Estimated by a model fitted to DFT

Compound & Theory & Separation work [J m⁻²] \\
\hline
hexagonal Ti (0001)/tetragonal Zr$_5$Te$_4$ (110) interface & surrogate r2SCAN+rVV10 & 2.3 \\